| Formula | Symmetry | Theory | Spin-orbit-corrected cohesive energy E_coh [eV atom⁻¹] |
|---|---|---|---|
| Cr₂Cu₂MnPZr₃ | P1, triclinic | ML-r²SCAN | 4.64 |
| Al₃Pb₂Pd₆ScTiZr₈ | C2/m, monoclinic | ML-r²SCAN | 5.05 |
| SrTh3As4 | Pmmm | ML-r2SCAN+rVV10 | 5.59 |
| Al₃GeNa | Pa3̄, cubic | ML-r²SCAN | 3.17 |
| Ba₂Ge₃Pd₄Pt | P4̄m2, tetragonal | ML-r²SCAN | 4.31 |
| HfIr₂Nb | P4/mmm, tetragonal | ML-r²SCAN | 7.11 |
| Ga₉Ni₇V₆ | C2/m, monoclinic | ML-r²SCAN | 4.18 |
| SnGe3Se4 | Pmn21 | ML-r2SCAN+rVV10 | 3.44 |
| LaPdPtSb₂ | P4̄2m, tetragonal | ML-r²SCAN | 4.57 |
| Al₂Bi₉Ca₄Ga₄Sr₂ | P4mm, tetragonal | ML-r2SCAN+rVV10 | 2.87 |
| AuGaSb₄ | Pmmn, orthorhombic | ML-r²SCAN | 2.75 |
| Ni3Pd5Se2 | P1 | ML-r²SCAN | 4.02 |
| Ag₃Bi₃O₈Sn | R3̄m, rhombohedral | ML-r2SCAN+rVV10 | 3.68 |
| BC₂Cu₂Ta₂Ti₅ | P2, monoclinic | ML-r²SCAN | 6.18 |
| Be₃O₁₂Pd | P4/mmm, tetragonal | ML-r²SCAN | 4.05 |
| BaLaRaTaO6 | F-43m | ML-r²SCAN | 6.52 |